- Ag3YbW2O9 in P63/mmc: ML-r²SCAN shear modulus 29.3 GPa
- BeCa2P2(132) slab in Cmc21, #36: ML-r²SCAN surface energy 0.86 J/m2
- InAl2N3 in Cmc21, (310) surface: ML-r2SCAN+rVV10 ionization potential 5.54 eV
- CeCs2O3 in Cmc21, #36: ML-r2SCAN, quasi-harmonic to first order mean linear thermal expansion at 300 K by r2SCAN 16.1 10⁻⁶/K
- Ga3Sc2Lu3O12 garnet(110) slab, from the bulk band edges: ML-HSE ionization potential 7.41 eV
- a-SiO2/(Mo,Nd)Ox/a-HfO2 (Mo:Nd = 75:25 in the interlayer): ML-r²SCAN (remark: a learned potential made the glass; this method failed a lab check; the HfO2 is largely crystalline) threshold shift -0.337 V
- Ag2TaCl5·4H2O in C2/c, #15: ML-r2SCAN+U estimated band gap 2.70 eV
- Sr7Al19Zn7AgS43 in P3m1: ML-HSE estimated band gap 2.76 eV
- LaMg3(110)/InP(110) junction: ML-r2SCAN+rVV10 (remark: this method failed a lab check) work of separation 1.86 J/m²
- a-Ge28Si18Te23S31: ML-HSE (remark: a learned potential made the glass) estimated gap without tail states 1.94 eV
- Pt9Pd6MnTi2 in P4/mmm, #123: ML-r²SCAN bulk modulus 223 GPa
- a-Sr0.73Si0.23Ta0.04O0.714N0.384: an ML model of a learned potential density 4.30 g/cm³
- CoPdF7 in P21/c: ML-HSE estimated band gap 2.85 eV
- β-Al0.5In0.25Ga1.25O3/β-Al0.75In0.25GaO3 heterostructure, coherently strained to (010)-oriented β-In0.25Ga1.75O3: an ML model of a dielectric-dependent hybrid with spin–orbit coupling (remark: this method failed a lab check) hole barrier from the first layer into the second 0.08 eV
- K2CuTi2O6(100) slab in Fdd2, #43, from the bulk band edges: ML-r²SCAN ionization potential 4.44 eV
- Au3Ni9Mn4 in I4/mmm, #139: ML-r²SCAN estimated band gap 0.00 eV